ML estimates for possibly hypothetical materials.

Calculations on the (01-15) surface of LaBi7Sc7SbO24 (R3) (from the bulk band edges) with ML-DFT-HSE06 yield an ionization potential (IP) of 5.6 eV.
With ML-DFT-r2SCAN, we obtain for the (010) face of MgP2 (magnesium phosphide) (Pna2_1, no. 33) (from the bulk band edges) an ionization potential (IP) of 5.0 eV.
Calculations on the (001) face of LiCoS2 (lithium cobalt sulfide) (P-4m2, no. 115) (from the bulk band edges) with ML-r2SCAN+rVV10 yield an ionization potential (IP) of 4.3 eV.
Calculations on the (100) face of Sr2CdMoO6 (strontium cadmium molybdenum oxide) (I4/m, no. 87) (from the bulk band edges) with ML-DFT-r2SCAN yield an ionization potential (IP) of 6.3 eV.
With ML-DFT-r2SCAN, we obtain for the (011) face of Na2W2O7 (sodium tungsten oxide) (P-1, no. 2) (from the bulk band edges) an ionization potential (IP) of 7.2 eV.
Calculations on the (100) surface of TaSb3O10 (P21) (from the bulk band edges) with ML-DFT-r2SCAN yield an ionization potential (IP) of 8.5 eV.
Calculations on the (10-14) face of Al2MgAs2O7 (R32, no. 155) (from the bulk band edges) with ML-DFT-r2SCAN yield an ionization potential (IP) of 6.6 eV.
Calculations on the (110) face of Mg4TeSe2S (Pmn2_1, no. 31) (from the bulk band edges) with ML-DFT-HSE06 yield an ionization potential (IP) of 6.6 eV.
With ML-DFT-r2SCAN, we obtain for the (110) face of Ag2Cu2WO6 (silver copper tungsten oxide) (C2/m, no. 12) (from the bulk band edges) an ionization potential (IP) of 5.6 eV.
With ML-DFT-r2SCAN, we obtain for the (100) face of Ga4BaSb2O12 (I4/m, no. 87) (from the bulk band edges) an ionization potential (IP) of 7.5 eV.
With ML-DFT-r2SCAN, we obtain for the (010) face of LiGe2N3 (Cmc2_1, no. 36) (from the bulk band edges) an ionization potential (IP) of 6.2 eV.
Calculations on the (01-14) face of Tm4In2S9 (thulium indium sulfide) (P-3c1, no. 165) (from the bulk band edges) with ML-DFT-HSE06 (remark: 4f levels left out) yield an ionization potential (IP) of 6.8 eV.
Calculations on the (110) face of MnUO4 (manganese uranium oxide) (Pbcn, no. 60) (from the bulk band edges) with ML-DFT-r2SCAN yield an ionization potential (IP) of 5.6 eV.
With ML-DFT-r2SCAN, we obtain for the (01-12) face of LaGdAl2O6 (lanthanum gadolinium aluminum oxide) (R32, no. 155) (from the bulk band edges) an ionization potential (IP) of 5.5 eV.
Calculations on the (10-10) face of Mn3V6O11 (manganese vanadium oxide) (P-3m1, no. 164) (from the bulk band edges) with ML-DFT-HSE06 yield an ionization potential (IP) of 4.4 eV.
With ML-DFT-r2SCAN, we obtain for the (010) face of YBiO3 (yttrium bismuth oxide) (Cc, no. 9) (from the bulk band edges) an ionization potential (IP) of 5.8 eV.